Machine-learning estimates, not calculations

- orthorhombic Si2N2O, N_O-V_N pair: surrogate HSE06 defect-pair binding energy for N_O(+1) + v_N(+1) → N_O–v_N(+2) 1.11 eV
- periclase (MgO), F_i defect adjacent to substitutional Na on the Mg site: surrogate HSE06 binding energy (positive if they attract) (Na_Mg(0) + F_i(+1) → Na_Mg–F_i(+1)) 0.91 eV
- HfZrO4 in Pc, Se substituting for O next to Ag at a site normally held by Hf, an ordered alloy: surrogate HSE06 energy gain upon Ag_Hf(-3) + Se_O(0) → Ag_Hf–Se_O(-3) 0.83 eV
- zinc-blende GaAs, first-neighbour pair formed by one Be atom in place of a host Ga atom and substitutional Mo on the Ga site: ML-predicted HSE06 binding energy (positive if they attract) (between neutral defects) 1.07 eV
- 4H-SiC, single F atom replacing C immediately neighbouring the Sb_Si substitutional defect: ML-HSE06 binding energy of the neutral pair 2.47 eV
- diamond cubic Si in Fd-3m, complex of interstitial Si and a single Cu interstitial at nearest-neighbour separation: ML-estimated HSE06 binding energy associated with Cu_i(+1) + Si_i(+1) → Cu_i–Si_i(+2) 0.35 eV
- tetragonal SrTiO3, 1NN complex of one Cr atom in an interstitial position with the Cu_Sr substitutional defect: ML-estimated HSE06 Fermi-level-dependent binding energy at the conduction band's bottom 0.79 eV
- cuprite Cu2O, Ta on the Cu sublattice immediately neighbouring an interstitial Fe atom: ML-HSE06 charge-conserving binding energy for Ta_Cu(+2) + Fe_i(+1) → Ta_Cu–Fe_i(+3) -1.14 eV
- anatase TiO2 in I41/amd, extra F atom between lattice sites and the Ni interstitial side by side: ML-HSE06 complex binding energy for total charge +2 0.11 eV
- zinc-blende ZnS in F-43m, O on S's site next to S on Zn's site: ML-predicted HSE06 stabilization energy of the pair in O_S(0) + S_Zn(+2) → O_S–S_Zn(+2) 1.02 eV
- crystalline InGaZnO4, with Ga and Zn ordered in rows, one Mg atom in place of a host Ga atom next to Nb on the In sublattice: estimated HSE06 binding energy of the pair in charge state +1 0.7 eV
- cubic Y2O3, La_Y-Mg_Y complex: ML-predicted HSE06 binding energy, neutral complex from neutral partners 0.23 eV
- zinc-blende GaSb, Hf_Ga substitution paired with interstitial H: ML-HSE06 binding energy (positive if they attract) (between neutral defects) 1.26 eV
- wurtzite GaN in P63mc, Cu at an interstitial site in the first coordination shell of Cd at a site normally held by Ga: ML-predicted HSE06 binding energy (positive if they attract) (between neutral defects) 3.54 eV
- monoclinic HfO2 in P21/c, extra H atom between lattice sites directly beside C on the Hf sublattice: ML-predicted HSE06 binding energy when E_F lies at the host's own trapped hole's level 0.59 eV
- zincite (ZnO), N on O's site next to Y on Zn's site: ML-HSE06 binding energy (attraction positive) for N_O(0) + Y_Zn(+1) → N_O–Y_Zn(+1) 0.1 eV
- α-quartz GeO2, F in place of one O atom next to W at a Ge site: ML-estimated HSE06 binding energy of the pair in charge state +1 1.15 eV
- wurtzite BeO, nearest-neighbour pair of a single Ga atom replacing Be and the Ni-on-Be substitution: estimated HSE06 binding energy (positive if they attract) (Ga_Be(+1) + Ni_Be(-1) → Ga_Be–Ni_Be(0)) 0.75 eV
- litharge-type SnO, one B atom in place of a host Sn atom immediately neighbouring the Cl interstitial: ML-predicted HSE06 binding energy with pair and constituents neutral 1.45 eV
- BN in F-43m, Hf_B-V_N pair: ML-predicted HSE06 pair binding energy at total charge -2 5.96 eV
- wurtzite AlN, Ag replacing an Al atom paired with a B atom occupying an Al site: surrogate HSE06 binding energy of the pair in charge state -2 0.36 eV
- rutile SnO2, first-neighbour pair formed by the Na_i defect and one Si atom in place of a host Sn atom: ML-HSE06 binding energy (positive if they attract) (Fermi level at the conduction band's bottom) 0.35 eV
- α-Al2O3, Zn occupying one Al site adjacent to the Se_O substitutional defect: ML-predicted HSE06 binding energy evaluated at mid-gap 0.3 eV
- m-ZrO2, As_Zr-Mg_Zr pair: ML-estimated HSE06 binding energy associated with As_Zr(+1) + Mg_Zr(0) → As_Zr–Mg_Zr(+1) 0.64 eV
- α-quartz SiO2, Be_Si-Cu_i pair: ML-HSE06 complex binding energy, Be_Si(-1) + Cu_i(+1) → Be_Si–Cu_i(0) 2.97 eV
- zinc-blende ZnSe in F-43m, nearest-neighbour pair of one Ge atom in place of a host Zn atom and a single Zr atom replacing Zn: surrogate HSE06 binding energy when E_F lies at the conduction band's bottom 0.38 eV
- bixbyite Sc2O3, nearest-neighbour configuration of the Sn_Sc substitutional defect and a single Ti atom replacing Sc: surrogate HSE06 binding energy (positive if they attract) (Sn_Sc(+1) + Ti_Sc(+1) → Sn_Sc–Ti_Sc(+2)) -0.16 eV
- bulk 2H-WSe2, C at a site normally held by Se next to a single Mn interstitial: ML-predicted HSE06 binding energy (positive if they attract) (Fermi level at the conduction band's bottom) 1.66 eV
- β-Ga2O3, oxygen atom at an interstitial site beside a copper atom occupying a gallium site: surrogate HSE06 binding energy (positive if they attract) (Cu_Ga(-2) + O_i(0) → Cu_Ga–O_i(-2)) 0.45 eV
- rhombohedral LaAlO3, interstitial chromium beside substitutional tin on the lanthanum sublattice: ML-HSE06 pair binding energy at total charge -1 1.03 eV